| compound | space group | case | method | remark | result |
|---|---|---|---|---|---|
| Sn | I41/amd | dilute Ga solute | ML-DFT-r2SCAN | - | solution energy E_sol (elemental solute reference) 0.26 eV |
| RaAg2O4 | I41/a | - | ML-DFT-HSE06 | - | predicted bandgap energy 2.44 eV |
| MnNiSn (011) surface | Cmcm, no. 63 | - | ML-DFT-r2SCAN | - | surface formation energy 1.16 J m-2 |
| amorphous Al2O3 with a crystalline Zr3AlN4 metal gate, with 4.5 O/nm² at the interface | - | - | ML-DFT-r2SCAN | a learned potential made the glass; this method failed a lab check | metal gate effective work function 4.09 eV |
| Na2Pb (151) surface | Cmcm, no. 63 | - | ML-DFT-r2SCAN | - | workfunction 2.75 eV |
| ordered Ba0.5Sr0.5Ni | P-6m2, no. 187 | - | ML-r²SCAN+rVV10 | - | enthalpy of formation 0.02 eV atom⁻¹ |
| SiSn (Sn fraction 0.03125)/Si0.40625Ge0.5625Sn0.03125 heterostructure (substrate: In0.125Ga0.875As(110)) | - | - | ML-HSE06 with spin–orbit coupling | this method failed a lab check | barrier height for holes going from Si0.96875Sn0.03125 to Si0.40625Ge0.5625Sn0.03125 -0.29 eV |
| Sc4ZrN4 | R-3m | (10-11) surface | an ML model of the study of adsorption in HSE06+D4 (starting from r²SCAN's structures) | - | H adsorption energy (HSE06+D4) -1.60 eV |
| (Al2O3)0.37(B2O3)0.311(SiO2)0.319 glass | - | - | ML-r²SCAN+rVV10 | a learned potential made the glass | E-modulus 74 GPa |
| Rb2Tl6Sn3Br20 | Fm-3m | - | ML-DFT-r2SCAN | - | enthalpy of formation -1.03 eV atom⁻¹ |
| Cmcm CaPtO3(011) on Fm-3m MgO(100) | - | - | ML-r²SCAN+rVV10 | this method failed a lab check | separation work 1.13 J m-2 |
| Bi2Te2S | R3m, no. 160 | - | ML-r²SCAN+rVV10 | - | modulus of elasticity in shear 18.8 GPa |
| (ZrO2)0.535(HfO2)0.396(La2O3)0.07 glass | - | - | ML-r²SCAN with HSE06's shift | a learned potential made the glass; this method failed a lab check | predicted optical band gap (Tauc) 5.23 eV |
| Ba(110) on top of BaO-terminated cubic perovskite-structured BaZrO3(001) | - | - | ML-r²SCAN+rVV10 with HSE06 band edges | - | φ_Bn 0.25 eV |
| Ga8BiGe7 (331) surface | F-43m, no. 216 | - | ML-DFT-r2SCAN | - | surface formation energy 0.80 J m-2 |
| TaPd2/Si(111) | - | - | ML-r²SCAN with HSE06 band edges | this method failed a lab check | φ_Bn 0.60 eV |
| Fe(110) on BaWO4(001) (scheelite structure) | - | - | ML-r²SCAN+rVV10 with HSE06 band edges | - | φ_Bn 1.76 eV |
| Mg2Co5B4 | Fmmm | - | ML-DFT-r2SCAN | - | predicted bandgap energy 0.00 eV |
| orthorhombic AlInN2(010) [wurtzite (10-10)]/rhombohedral Bi2Te2Se(0001) interface | - | - | ML-r²SCAN+rVV10 | this method failed a lab check | separation work 0.49 J m-2 |
| Sc4Al3In3Pd4 | C2/m, no. 12 | neutral scandium vacancy, Sc-rich | ML-DFT-r2SCAN | - | ΔE_f 2.47 eV |
| tetragonal Co2B(211) on FeSbO4(0001) (P3121) | - | - | ML-r²SCAN+rVV10 with HSE06 band edges | this method failed a lab check | φ_Bn 0.70 eV |
| La4Hf3O12 (010) surface | P-1, no. 2 | from the bulk band edges | ML-DFT-HSE06 | - | ionization potential 6.84 eV |
| BiAlO3 | R3c | interstitial H, in the growth that favours it most | ML-r²SCAN with HSE06 band edges | further charges may be stable | midgap formation energy 0.98 eV |
| tetragonal V3B2(100)/orthorhombic CuSe2(101) interface | - | - | ML-r²SCAN+rVV10 | this method failed a lab check | separation work 4.00 J m-2 |
| ZnBaF4 | P1 | - | ML-DFT-r2SCAN | - | hole effective mass 6.3 m_e |
| amorphous Al51Hf49 oxynitride with 37% N | - | - | ML-r²SCAN+rVV10 | a learned potential made the glass | mass density ρ_m 6.98 g/cm³ |
| Zr6GaSb2 | P-62m, no. 189 | Ga–Sb exchange defect, charge: 0 | ML-DFT-r2SCAN | - | close anti-site pair energy 1.03 eV |
| Al2PtS4 | I4/m, no. 87 | - | ML-DFT-HSE06 | - | predicted bandgap energy 2.40 eV |
| Ti15ReN8 | Imm2, no. 44 | - | ML-DFT-PBEsol | - | predicted bandgap energy 0.00 eV |
| Ge/GaAsP (P fraction 0.0625) heterostructure (substrate: GaAs(001)) | - | - | ML-HSE06 with spin–orbit coupling | this method failed a lab check | barrier height for electrons going from Ge to GaAs0.9375P0.0625 0.03 eV |
| YCd3 | Cmcm, no. 63 | - | ML-DFT-r2SCAN | - | resistivity ρ at 300 K 19.1 μΩ-cm |
| YPuBr6 | C2, no. 5 | - | ML-DFT-r2SCAN | - | optical dielectric constant calculated with r2SCAN 3.48 |